Surrogate-model predictions

With ML-estimated r²SCAN+rVV10, we obtain for ZnSe (110) with a KCuO$_2$ (110) overlayer an ideal work of separation of 0.45 J/m². With ML-estimated r²SCAN+rVV10, we obtain for Nb$_2$Se$_3$ (10$\bar{1}$) with a CuAl (11$\bar{2}$) overlayer an ideal work of separation of 1.01 J/m². With ML-estimated r²SCAN+rVV10, we obtain for GaSb (110) with a Sb (0001) overlayer (remark: this method failed a lab check: work of separation) an ideal work of separation of 0.23 J/m². Calculations on Ti$_3$Al (0001) with a Ba$_2$Nb$_5$O$_9$ (001) overlayer with ML-estimated r²SCAN+rVV10 yield an ideal work of separation of 2.27 J/m². With ML-estimated r²SCAN+rVV10, we obtain for NdAlO$_3$ (10$\bar{1}$1) with an InS (010) overlayer an ideal work of separation of 0.76 J/m². With ML-estimated r²SCAN+rVV10, we obtain for TiW (111) [bcc (111)] with an IrO$_2$ (100) overlayer an ideal work of separation of 6.76 J/m². With ML-estimated r²SCAN+rVV10, we obtain for Fe$_4$N (111) with a Gd$_2$BiO$_2$ (001) overlayer an ideal work of separation of 3.09 J/m². With ML-estimated r²SCAN+rVV10, we obtain for Pm-3m MgAu(111) on P63/mmc InSe(0001) (remark: this method failed a lab check: work of separation) an ideal work of separation of 0.54 J/m².